Estimated by a model fitted to DFT

[surrogate HSE06] 4H-SiC, defect pair of Be at the C position and the F interstitial: pairing energy (positive = bound) for neutral defects = 4.06 eV